Surrogate-model predictions for known or invented materials (not first-principles results)

Within ML-r2SCAN meta-GGA, V$_{2}$Zn$_{3}$TeO$_{10}$(100) surface [P2$_{1}$/c] is found to have a valence band maximum below the vacuum level of 7.15 eV. Interstitial H in AsTeS2 [P1] was studied in an ML model of the study of a defect (r²SCAN+rVV10, against HSE06's band edges) (remark: further charges may be stable), where its E$_{form}$ (mid-gap Fermi level, growth conditions favoring the defect) equals 1.17 eV. the interface between crystalline Bi$_{3}$TiN$_{4}$ and a-ZrO$_{2}$, with 2 O/nm² at the interface was studied in ML-r2SCAN meta-GGA (remark: a learned potential made the glass; this method failed a lab check), where its Φ$_{m}$,eff equals 4.11 eV. NaAsF$_{7}$ [Imma] was studied in ML-r²SCAN and HSE06, where its ε$_{∞}$ equals 1.86.